These calculated values have been blurred a little, so none is exact

With approximate r2SCAN, we obtain for Ru_Co–V_Co pair in Co (hcp) a kinetic barrier to long-range diffusion (in all three dimensions) of 0.8 eV. Calculations on As(Si) diffusing via V(Si) in C54 TiSi2 with approximate r2SCAN yield an energy barrier for diffusion (excluding formation) (along [3 -1 0]) of 0.27 eV. With approximate r2SCAN, we obtain for N_O with a neighbouring V_O carrying total charge -1 in BeO (wurtzite) (remark: At the highest saddle the closed shell isn't the lowest electronic state) a migration barrier (within the (0 0 1) plane) of 5.39 eV. Calculations on Co atom at an interstitial site in the 0 charge state in SiC (4H, unpaired electrons: 1) with approximate r2SCAN yield a kinetic barrier to long-range diffusion (within the (0 0 1) plane) of 2.22 eV. Calculations on substitutional Sn on the Co sublattice diffusing with a Co vacancy in CoSi2 (fluorite-type) with approximate r2SCAN (remark: In r2SCAN the search met a form with two or more host atoms on other elements' sites, 1.5 eV under the path's top) yield a migration barrier (in all three dimensions) of 3.53 eV. Calculations on C atom at an interstitial site in the +4 charge state in polar orthorhombic HfO2 with approximate r2SCAN yield a migration barrier (along [0 0 1]) of 0.68 eV. Calculations on Li migration by the interstitial mechanism in Ga2O3 (space group C2/m) (β-phase, charge +1) with approximate r2SCAN yield a migration enthalpy (along [0 1 0]) of 0.51 eV.